Output of a DFT surrogate for possibly hypothetical materials:

NbVAu2F20 (P-1), (001) surface, from the bulk band edges; ML-r²SCAN; ionization potential (IP): 10.07 eV
Rb3TeF (Pm-3m), (110) face, from the bulk band edges; ML-r2SCAN+rVV10; ionization potential (IP): 2.49 eV
sodium tetrathioantimonate (P-421c), (101) face, from the bulk band edges; ML-HSE; ionization potential (IP): 5.45 eV
BP (F-43m), (110) surface, from the bulk band edges; ML-HSE; ionization potential (IP): 5.92 eV
ordered Sr0.5Ca0.5S (R-3m), (01-12) face, from the bulk band edges; ML-r²SCAN; ionization potential (IP): 4.83 eV
dibarium silicate (P21/m), (100) face, from the bulk band edges; ML-r2SCAN+U; ionization potential (IP): 4.79 eV
LiSr2(CN2)Br3 (Fd-3m), (110) face, from the bulk band edges; ML-r²SCAN; ionization potential (IP): 6.10 eV
ordered CdSb0.5As0.5 (P21/c), (100) face, from the bulk band edges; ML-HSE; ionization potential (IP): 4.61 eV
CsAgTe (P213), (100) surface, from the bulk band edges; ML-HSE; ionization potential (IP): 4.08 eV
SrIr2P2 (P3221), (10-11) surface, from the bulk band edges; ML-r²SCAN; ionization potential (IP): 3.97 eV
Mg2SiSe4 (Pnma), (010) face, from the bulk band edges; ML-r2SCAN+rVV10; ionization potential (IP): 6.27 eV
LaYO2F2 (P-1), (1-11) face, from the bulk band edges; ML-HSE; ionization potential (IP): 6.99 eV
Ti6Cd2P6O29 (C2/m), (201) face, from the bulk band edges; ML-r²SCAN; ionization potential (IP): 8.22 eV
Tl5Se2Cl (I4/mcm), (110) face, from the bulk band edges; ML-r2SCAN+rVV10; ionization potential (IP): 4.08 eV
Ba3MgAs2O9 (P63/mmc), (10-12) face, from the bulk band edges; ML-r²SCAN; ionization potential (IP): 6.03 eV
Ba2PaIrO6 (P-1), (-212) face, from the bulk band edges; ML-r2SCAN+U; ionization potential (IP): 4.22 eV
Lu2Si2O7 (C2/m), (001) surface, from the bulk band edges; ML-r²SCAN; ionization potential (IP): 7.44 eV
NaTbO2 (I41/amd), (100) face, from the bulk band edges; ML-r²SCAN (remark: 4f levels left out); ionization potential (IP): 4.77 eV
Ag2SiTeS2 (Imm2), (001) face, from the bulk band edges; ML-r2SCAN+rVV10; ionization potential (IP): 5.14 eV
Sr3SiO (I4/mcm), (112) surface, from the bulk band edges; ML-r2SCAN+rVV10; ionization potential (IP): 1.80 eV
YBiO2Te (Cmc21), (100) surface, from the bulk band edges; ML-r²SCAN; ionization potential (IP): 4.50 eV
Ca3VN3 (Cmcm), (110) face, from the bulk band edges; ML-r²SCAN; ionization potential (IP): 2.31 eV
K3SbO3 (P42/n), (111) face, from the bulk band edges; ML-HSE; ionization potential (IP): 3.97 eV
MnB12O2H10Br2 (P-1), (11-2) face, from the bulk band edges; ML-r2SCAN+rVV10; ionization potential (IP): 6.55 eV